According to ML-r2SCAN+rVV10 with HSE06 band edges, monolayer PdS2 on Ga(010) (remark: this method failed a lab check) has an Ec − EF at the interface of 0.6 eV.
At the ML-DFT-HSE06 level, amorphous Ge oxynitride with 36% N (remark: a learned potential made the glass) shows a predicted bandgap with tail states of 3.3 eV.
At the ML-DFT-r2SCAN level, amorphous Co93Cr4Si1B2 alloy (at.%) (remark: a learned potential made the glass) shows a ΔE_form of 0.1 eV atom⁻¹.
According to ML-r2SCAN+rVV10 with HSE06 band edges, the single-layer antimonene/AuIn2(111) interface (remark: this method failed a lab check) has an Ec − EF at the interface of 0.7 eV.
According to an ML model of a dielectric-dependent hybrid+SOC, β-Ga1.25Al0.75O3/β-Ga0.75Al1.25O3 grown on β-AlGaO3(010) (remark: this method failed a lab check) has a valence band lineup (first layer measured from the second layer) of 0.1 eV.
At the ML-HSE06+SOC level, In0.4375Al0.125Ga0.4375As/Al0.875Ga0.125As0.4375Sb0.5625 on InP(001) (remark: this method failed a lab check) shows a valence band lineup (first layer measured from the second layer) of -0.1 eV.
At the ML-DFT-r2SCAN level, the (111) surface of Ce3Ag4Ge4 (Cmmm, orthorhombic) shows a sulfur adsorption energy calculated with the r²SCAN functional of -2.4 eV.
According to ML-r2SCAN with hybrid band edges, an amorphous Al0.6Zr0.4O1.7/InSb gate stack (remark: a learned potential made the glass; this method failed a lab check) has a ΔEc (insulator relative to the semiconductor) of 3.2 eV.
At the ML-r2SCAN+rVV10 level, Sr2UTe4 (Pbam, orthorhombic) shows an average electron effective mass of 5 m_e.
According to ML-DFT-r2SCAN, the (10-12) surface of KSbTeO6 (P-31c) has a surface formation energy of 0.8 J m⁻².
According to ML-r2SCAN+U, Ni2InTaO6 (R3, rhombohedral) has a compression modulus of 191 GPa.
At the ML-r2SCAN with HSE06 band edges level, Hf5Ge3 deposited on AlGaN2(000-1) (remark: this method failed a lab check) shows an Ec − EF at the interface of 1.9 eV.
At the ML-DFT-HSE06 level, ordered Rb2Ba0.75Ca0.25MgP2O8 (P-3, trigonal) shows a predicted Eg of 6.8 eV.
According to ML-r2SCAN0, Sr3CdO4 (Cmmm, orthorhombic) has a static dielectric constant ε0 of 18.
At the ML-DFT-HSE06 level, Rb7AgPt4Cl8F16 (P-1, triclinic) shows a predicted Eg of 3.1 eV.
At the ML-r2SCAN+rVV10 level, germanium ditelluride (GeTe2) (P21/m, monoclinic) shows a compression modulus of 24 GPa.